Estimates, from a fitted model

Columns: ML-estimated hardness [GPa]; ML-estimated enthalpy of formation [eV atom⁻¹]; ML-estimated thermal conductivity [W/(m K)]; ML-estimated volume per atom [Å³ per atom]
B₄HfNYZr = 19.4 -1.2 29 11.50
ZrMn2B4 = 20.6 -0.61 26 9.40
Nb₂.₆Si₁.₄ = 13.9 -0.63 26 16.14
AgSr₂ = 0.92 -0.18 21 38.9
B₆Cr₉Ge₄Ni₂ = 10.3 -0.30 6.4 10.38
Er₂Hf₂O₇ = 13.0 -3.9 1.8 12.87
V5Pb0.02Si0.98B2 = 19.6 -0.70 30 11.38
B₁₂Pr = 33.6 -0.30 72 8.36